ML-r2SCAN+U predicts that Pt₂Cu₁₆Co₂Al₃Pa (R3̄) has a plasma frequency of 2.9 eV. ML-r2SCAN predicts that VFe9Co2Si4 (R-3m) has a plasma frequency of 2.9 eV. ML-r2SCAN gives RuAgBa₂O₆ (Pmmn) a plasma frequency of 1.2 eV. ML-r2SCAN gives Ir₆FeTa₂ (C2/m) a plasma frequency of 3.2 eV.